A fitted model's guesses for known or invented materials (not simulated directly):

When TaNi4Zn3 (space group P4/mmm) is calculated with ML-r2SCAN, the 650 nm reflectance is 61.1 %.